Throughout this document, values are a machine-learned model's estimates of what the named functional would produce, not calculations or measurements. Some random noise has been added.

The entry for interstitial Au in the first coordination shell of the Hf_i defect in Al2O3 (R-3c) records the ML-HSE06 neutral binding energy (referenced to the two isolated neutral defects, positive if pairing is favoured) as about 3.22 eV.
The ML-HSE06 total binding energy (energy released on assembling the neutral cluster from isolated neutral defects) for a single NAsV defect in Si is 4.09 eV.
The entry for S substituting for Si at the buried interface of PtGe-covered Si(001) (remark: an idealized interface) records the ML-r2SCAN segregation energy (dopant energy at the best interface site minus that inside the semiconductor) as about -1.7 eV.
Evaluating the relaxed work of adhesion for the Nb(110)/PtCoO2(01-12) (delafossite structure) interface after the addition of H impurities at 2.2e14 cm⁻² (remark: not checked against measurements) with ML-r2SCAN gives about 3.4 J/m2.
ML-r2SCAN predicts the work of separation after relaxation for the Ni(111)/MnP-type NiGe(210) boundary decorated with 4.0e14 C atoms per square centimetre (remark: not checked against measurements) to be 2.50 J/m².
With exchange and correlation described by ML-HSE06, the neutral-pair binding energy (positive when the pair is more stable than its separate neutral parts) for an empty Hf lattice site and one Li atom in place of a host Hf atom on neighbouring sites in Hf0.5Zr0.5O2 in hafnia's polar orthorhombic form, with Hf and Zr in alternate (001) planes is 0.4 eV.
